Machine-learning estimates for known or invented materials (not first-principles results):

We ran ML-r2SCAN+U shifted to the HSE06 gap on ZnGa2VO6 (space group P1) and found that its birefringence at 589 nm is 0.159. We ran ML-r2SCAN+U on NiGa2TeO6 (space group C2/c) and found that its largest spin moment within a sphere is 1.71 μB. When YPd2Au10 (space group Fmmm) is calculated with ML-DFT (r2SCAN), the interband ε2 (2 eV) is 15.4. When La3As2 (space group P4/mbm) is calculated with ML-DFT (r2SCAN), the mean interband ε2 from 800 to 2500 nm is 23.4.